Task: estimate the ML-r²SCAN result for Al2O3 with a largely disordered CdPt overlayer (remark: a learned potential made the glass).
Answer: unrelaxed W_sep 1.4 J m-2

Task: estimate the ML-r2SCAN+rVV10 result for La2Zn2Si2Te [R-3m].
Answer: modulus of elasticity in shear 37 GPa

Task: estimate the ML-r2SCAN, quasi-harmonic to first order result for the Sc-Hf-Pd compound ScHfPd4 [F-43m].
Answer: mean linear thermal expansion coefficient at 300 K from r2SCAN 12 ×10⁻⁶ K⁻¹

Task: estimate the ML-r²SCAN result for the Ta-Zr-Nb compound TaZr3Nb2 [P4/mmm].
Answer: intraband plasma frequency 5.5 eV